Machine-learning estimates, not calculations

Compound & Symmetry & System & Functional & Remark & Result \\
\hline
fluorite CaF2 & - & chlorine–aluminum complex (Cl_F–Al_Ca) & estimated HSE06 hybrid DFT & shallow levels aren't counted & transition level above valence band (+3/+2) 0.84 eV \\
polar orthorhombic HfO2 & - & vacancy-assisted diffusion of substitutional silicon on oxygen sites, neutral charge state & ML-estimated r2SCAN meta-GGA & - & migration barrier 2.2 eV \\
cubic Y2O3 & - & sodium–tellurium complex (Na_i–Te_O) & surrogate HSE06 hybrid DFT & - & binding energy (positive if they attract) (Te_O(-1) + Na_i(0) → Te_O–Na_i(-1)) 0.77 eV \\
monoclinic InGaZnO4 & P2/m & nitrogen–cadmium complex (N_i–Cd_In), alloy in an ordered configuration & ML-predicted HSE06 hybrid DFT & - & binding energy (positive if they attract) (Cd_In(-1) + N_i(-1) → Cd_In–N_i(-2)) -0.4 eV \\
tetragonal ZrO2 & - & interstitial hafnium (Hf_i) diffusion, 4+ charge state & ML-predicted r2SCAN meta-GGA & - & migration barrier 2.56 eV \\
diamond cubic Si & Fd-3m & sodium–chromium complex (Na_i–Cr_i) & surrogate HSE06 hybrid DFT & - & binding energy (positive if they attract) (Cr_i(+1) + Na_i(+1) → Cr_i–Na_i(+2)) -0.18 eV \\
4H-SiC & P6_3mc & carbon–gallium complex (C_i–Ga_C) & ML-HSE06 hybrid DFT & - & binding energy (positive if they attract) (Ga_C(0) + C_i(+2) → Ga_C–C_i(+2)) 2.15 eV \\
α-Al2O3 & R-3c & manganese–tantalum complex (Mn_i–Ta_Al) & ML-predicted HSE06 hybrid DFT & - & binding energy (positive if they attract) (Fermi level at mid-gap) -0.18 eV \\
hexagonal BN & - & tantalum–arsenic complex (Ta_B–As_N) & ML-HSE06 hybrid DFT & - & binding energy (positive if they attract) (between neutral defects) 1.37 eV \\
ZrSiO4 & I41/amd & vacancy of O next to interstitial Mn & ML-estimated HSE06 hybrid DFT & shallow levels aren't counted & transition level above valence band (+1/0) 4.59 eV \\
2H-WSe2 & P63/mmc & F on Se's site next to N on Se's site & surrogate HSE06 hybrid DFT & shallow levels aren't counted & transition level above valence band (0/-1) 1.26 eV \\
zincblende InP & F-43m & vacancy–fluorine complex (v_In–F_P) & surrogate HSE06 hybrid DFT & - & binding energy (positive if they attract) (F_P(+1) + v_In(-2) → F_P–v_In(-1)) 2.87 eV \\
wurtzite AlN & - & iron–molybdenum complex (Fe_i–Mo_Al) & ML-HSE06 hybrid DFT & - & binding energy (positive if they attract) (Fermi level at the conduction band's bottom) 1.26 eV \\
ZnTe & F-43m & W migration by the interstitial mechanism, zinc-blende, charge +3 & ML-predicted r2SCAN meta-GGA & - & migration barrier 1.5 eV \\
molybdenite (MoS2) & P6_3/mmc & rhenium–rhenium complex (Re_Mo–Re_Mo) & surrogate HSE06 hybrid DFT & - & binding energy (positive if they attract) (Fermi level at the valence band's top) -0.55 eV \\
alpha-SnO & P4/nmm & K on Sn's site next to Mg on Sn's site & ML-HSE06 hybrid DFT & - & binding energy (positive if they attract) (K_Sn(-1) + Mg_Sn(0) → K_Sn–Mg_Sn(-1)) 0.26 eV \\